Crystal	Theory	Remark	Predicted Tauc gap [eV]
amorphous Sb42Hf58	ML-r2SCAN with HSE06's shift	a learned potential made the glass; this method failed a lab check	2.26
titanium zirconium tantalum oxide glass (Zr/(Ti+Zr+Ta) = 0.37, Ta/(Ti+Zr+Ta) = 0.13)	ML-r2SCAN with HSE06's shift	a learned potential made the glass; this method failed a lab check	4.21
LaHfSiON glass (21.5 at.% La, 9.7 at.% Hf, 9.3 at.% Si, 38.1 at.% O and 21.4 at.% N)	ML-r2SCAN with HSE06's shift	a learned potential made the glass; this method failed a lab check	3.63
As–Te–Se glass (17 at.% As, 48 at.% Te and 35 at.% Se)	ML-r2SCAN with HSE06's shift	a learned potential made the glass; this method failed a lab check	0.78